These calculated values have been blurred a little, so none is exact

wurtzite GaN, Ca at a Ga site | approximate HSE06 | transition level for +1/0 relative to the VBM: 0.15 eV
monoclinic HfO2, Ca on Hf's site next to Sc on Hf's site | approximate HSE06 (remark: the host may rearrange around Ca_Hf–Sc_Hf(-1)) | -1/-3 ionization level above the VBM: 1.79 eV
4H-SiC, C_Si-Sc_Si complex | approximate HSE06 | transition level above valence band (+1/0): 0.21 eV
diamond cubic Si, one Se atom in place of a host Si atom next to the Sn_Si substitutional defect | approximate HSE06 | transition level above valence band (+2/+1): 0.39 eV